Estimated by a model fitted to DFT

I4/mcm V5Si3(110) on R3m BaTiO3(11-20) by estimated r²SCAN+rVV10 (remark: this method failed a lab check: work of separation) -> interfacial work of separation 2.27 J m-2
Im-3m Li(100) on a Cmcm Nb<sub>2</sub>B<sub>3</sub>(010) substrate by estimated r²SCAN+rVV10 -> interfacial work of separation 2.06 J m-2